Rough figures, taken from calculations and perturbed at random

Compound & Space group & Case & Functional & Remark & Result \\
\hline
wurtzite GaN & - & nearest-neighbor pair of a N_i interstitial and a Sn atom occupying a Ga site & approximate HSE06 & - & binding energy (positive if they attract) (Sn_Ga(+1) + N_i(-1) → Sn_Ga–N_i(0)) 0.54 eV \\
HfO2 & Pca21 & vacancy left by a missing Hf atom paired with a vacancy left by a missing O atom at nearest-neighbour distance & approximate HSE06 & v_Hf–v_O(-6) may not be converged; v_Hf(-4) may not be converged; v_Hf can rearrange into a lower defect & energy gain upon v_Hf(-4) + v_O(-2) → v_Hf–v_O(-6) -0.43 eV \\
monoclinic ZrO2 & - & Cl on O's site next to Ge on Zr's site & approximate HSE06 & - & energy released by the reaction Cl_O(+1) + Ge_Zr(0) → Cl_O–Ge_Zr(+1) 1.44 eV \\
4H-SiC & - & nearest-neighbour pair of the F_C substitutional defect and the P_C substitutional defect & approximate HSE06 & - & neutral-state association energy 1.68 eV \\
theta-Al2O3 & C2/m & Mg substituting for Al as a nearest neighbour of substitutional Mg on the Al site & approximate HSE06 & - & binding energy (positive if they attract) (Mg_Al(-1) + Mg_Al(-1) → Mg_Al–Mg_Al(-2)) -0.78 eV \\
alpha-quartz SiO2 & P3221 & nearest-neighbor pair of a H_i interstitial and a B_Si substitution & approximate HSE06 & B_Si–H_i(-2) is lower with its parts further apart; the host may rearrange around B_Si–H_i(-2) & binding energy (positive if they attract) (B_Si(-1) + H_i(-1) → B_Si–H_i(-2)) -1.06 eV \\
diamond-cubic Ge & - & In on Ge's site next to interstitial O & approximate HSE06 & - & binding energy for all-neutral constituents -0.03 eV \\
rutile SnO2 & - & nearest-neighbor pair of a Ta_Sn substitution and nitrogen substituting for oxygen & approximate HSE06 & N_O–Ta_Sn(+6) may not be converged; the host may rearrange around N_O–Ta_Sn(+6); N_O(+5) can rearrange into a lower defect; N_O(+5) may not be converged; the host may rearrange around N_O(+5) & binding energy for N_O(+5) + Ta_Sn(+1) → N_O–Ta_Sn(+6) -0.56 eV \\